Estimated by a model fitted to DFT

Q: What does ML-r²SCAN+rVV10 give for Cu2HgGeS4(110) on a SrN2O6(110) substrate?
A: The ideal work of separation is 0.3 J m-2.

Q: What does ML-r²SCAN+rVV10 give for PtGe(011) on a Cu3Au(100) substrate?
A: The ideal work of separation is 2.5 J m-2.

Task: estimate the ML-r²SCAN+rVV10 result for Li2PdO2(001) on a RuAl2(111) substrate.
Answer: ideal work of separation 2 J m-2

Task: estimate the ML-r²SCAN+rVV10 result for P63/mmc Ru(10-10) on Pnnm FeSe2(101) (remark: this method failed a lab check: work of separation).
Answer: ideal work of separation 2.7 J m-2

Q: What does ML-r²SCAN+rVV10 give for BaNb4O6(001) on a TaN(10-11) [P-62m] substrate?
A: The ideal work of separation is 1.9 J m-2.

Q: What does ML-r²SCAN+rVV10 give for CeO2(110) on a HfGeTe4(010) substrate?
A: The ideal work of separation is 0.4 J m-2.

Q: What does ML-r²SCAN+rVV10 give for P63/mmc Ti(10-11) on P63/mmc Hf(10-10)?
A: The ideal work of separation is 4 J m-2.

Task: estimate the ML-r²SCAN+rVV10 result for Pd(001) on PtSi(210) (MnP structure) (remark: this method has passed no lab check, and failed one on pairs that react).
Answer: ideal work of separation 3.5 J m-2

Task: estimate the ML-r²SCAN+rVV10 result for P42/mnm Ti2N(210) on P-31m Ta2N(11-2-1).
Answer: ideal work of separation 4.8 J m-2

Q: What does ML-r²SCAN+rVV10 give for Fe3Al2Si4(010) on a CsH(110) substrate (remark: this method failed a lab check: work of separation)?
A: The ideal work of separation is 1 J m-2.

Q: What does ML-r²SCAN+rVV10 give for V3Ge(100) on a CuInO2(11-20) substrate (remark: this method failed a lab check: work of separation)?
A: The ideal work of separation is 3 J m-2.

Task: estimate the ML-r²SCAN+rVV10 result for GdSb(100) on a hexagonal Si3N4(11-20) substrate (remark: this method failed a lab check: work of separation).
Answer: ideal work of separation 2 J m-2